Estimated by a model fitted to DFT

ML-r²SCAN+rVV10 gives YGe3(010)/TiO2(101) (I4_1/amd) (remark: this method failed a lab check: work of separation) a work of separation of 1.82 J/m².
ML-r²SCAN+rVV10 predicts that Cu(111)/V2GaC(0001) has a work of separation of 4.31 J/m².
ML-r²SCAN+rVV10 gives I4/mcm V5Si3(100) on I4/mmm Ba2ZnN2(001) (remark: this method failed a lab check: work of separation) a work of separation of 2.32 J/m².
ML-r²SCAN+rVV10 gives Cu15Si4(100)/Mo(100) a work of separation of 4.21 J/m².
ML-r²SCAN+rVV10 predicts that P63/mmc Pt2B(0001) on I4/mmm NbPd3(001) has a work of separation of 4.57 J/m².
ML-r²SCAN+rVV10 predicts that Fm-3m Ca(111) on P-3m1 CaMg2Bi2(0001) (remark: this method failed a lab check: work of separation) has a work of separation of 0.94 J/m².
ML-r²SCAN+rVV10 predicts that P63/m Nb3S4(10-10) on Fm-3m K2SnCl6(100) (remark: this method failed a lab check: work of separation) has a work of separation of 0.8 J/m².
ML-r²SCAN+rVV10 gives Fd-3m TiW(100) [bcc (100)] on Pnma BaH2(011) (remark: this method failed a lab check: work of separation) a work of separation of 1.56 J/m².
ML-r²SCAN+rVV10 predicts that P63/mmc Cd(10-10) on Pnma Ir3Si4(100) has a work of separation of 1.95 J/m².
ML-r²SCAN+rVV10 gives Fm-3m HoS(100) on Fdd2 Sr3P4(100) (remark: this method failed a lab check: work of separation) a work of separation of 0.92 J/m².
ML-r²SCAN+rVV10 predicts that Y5Ge3(10-10)/PtCoO2(01-12) has a work of separation of 3.45 J/m².
ML-r²SCAN+rVV10 gives Bi3Se4(0001)/Dy2O2Te(101) (remark: this method failed a lab check: work of separation) a work of separation of 0.45 J/m².
ML-r²SCAN+rVV10 predicts that TiAl3(001)/HoTe(100) has a work of separation of 1.62 J/m².
ML-r²SCAN+rVV10 predicts that P6/mmm ZrB2(0001) on P42/mnm IrO2(101) has a work of separation of 6.14 J/m².
ML-r²SCAN+rVV10 gives Ti(0001)/B-terminated ReB2(0001) (remark: this method has passed no lab check, and failed one on pairs that react) a work of separation of 7.3 J/m².
ML-r²SCAN+rVV10 gives NbRu(101)/Co2Al9(001) a work of separation of 4.04 J/m².
ML-r²SCAN+rVV10 gives tetragonal HfO2(101)/MgPdF6(0001) a work of separation of 0.76 J/m².
ML-r²SCAN+rVV10 predicts that Nb3Pt(100)/CaCN2(01-12) (remark: this method failed a lab check: work of separation) has a work of separation of 1.28 J/m².
ML-r²SCAN+rVV10 predicts that Cd(0001)/BaNbO3(100) has a work of separation of 0.97 J/m².
ML-r²SCAN+rVV10 predicts that Hf3Al3C5(0001)/ThRh3(100) has a work of separation of 4.79 J/m².
ML-r²SCAN+rVV10 predicts that Ta(110)/TaSi2(10−11) (remark: this method has passed no lab check, and failed one on pairs that react) has a work of separation of 4.27 J/m².
ML-r²SCAN+rVV10 gives Os(10-10)/IrO2(100) a work of separation of 3.46 J/m².
ML-r²SCAN+rVV10 predicts that YSb(100)/V2AlC(0001) has a work of separation of 2.6 J/m².
ML-r²SCAN+rVV10 predicts that P63/mmc InGaO3(0001) on Fm-3m ThO2(111) has a work of separation of 1.38 J/m².
ML-r²SCAN+rVV10 predicts that Hf(10-11)/hexagonal NbN(10-10) has a work of separation of 4.22 J/m².
ML-r²SCAN+rVV10 gives FeF2(101)/HfSiO4(110) a work of separation of 1.71 J/m².
ML-r²SCAN+rVV10 predicts that TiSi2(111) (Fddd)/NdHg(100) has a work of separation of 2.74 J/m².
ML-r²SCAN+rVV10 predicts that Pt2Si(101)/MgAg(111) has a work of separation of 2.55 J/m².
ML-r²SCAN+rVV10 gives C2/m CuAl(11-2) on I4/mmm In(001) a work of separation of 1.69 J/m².
ML-r²SCAN+rVV10 predicts that Ta3N5(110)/GdTaO4(001) has a work of separation of 1.43 J/m².
ML-r²SCAN+rVV10 gives Sn(101)/MoB(001) a work of separation of 2.26 J/m².
ML-r²SCAN+rVV10 predicts that V2AlC(0001)/Ag3Sn(100) has a work of separation of 3.5 J/m².